compound & symmetry & case & method & remark & result \\
\hline
CsRuSe$_2$ & P1, #1 & (01$\bar{1}$) surface & ML-r2SCAN+rVV10 & - & ionization energy 3.37 eV \\
Mn$_3$GeO$_8$ & Pnma, #62 & - & ML-HSE06 & - & predicted energy gap 2.69 eV \\
Cd4Te3Se & P-43m & - & ML-r2SCAN+rVV10 & - & K$_0$ 44.5 GPa \\
Sc6ZnAl & P4/mmm & - & ML-r²SCAN & - & unscreened plasma frequency 2.52 eV \\
Fm-3m Au(110) on Pnnm InS(010) & - & - & ML-r2SCAN+rVV10 & this method failed a lab check & interface separation energy 1.37 J m-2 \\
Hf2NiPt5 & Pbam & (211) surface & ML-r²SCAN & - & γ$_{surf}$ 2.21 J m-2 \\
K2RbOI & P4/mmm, #123 & Sm substituting for Rb, in the growth that favours it most & ML-r2SCAN with HSE06 band edges & further charges may be stable & midgap formation energy 2.98 eV \\
GeTe(110) [Fm$\bar{3}$m] on a SrTiO$_3$(100) [Pm$\bar{3}$m] substrate & - & - & ML-r2SCAN+rVV10 with HSE06 band edges & - & barrier height for holes going from GeTe to SrTiO$_3$ 2.93 eV \\